rhombohedral Ni₃₇MnO₃₈ (R3̄) by ML-r²SCAN+U -> B_0 215 GPa
tetragonal NbFeCo₂ (P4/mmm) by ML-r2SCAN -> B_0 196 GPa
Sc (Fm-3m), dilute Ru solute by ML-r2SCAN -> solution energy relative to the elemental solute -0.68 eV
I4/mmm Y2BiO2(001) on R-3m Bi2Te3(0001) by ML-r²SCAN+rVV10 with HSE06 band edges (remark: this method failed a lab check) -> Schottky barrier to the conduction band -0.87 eV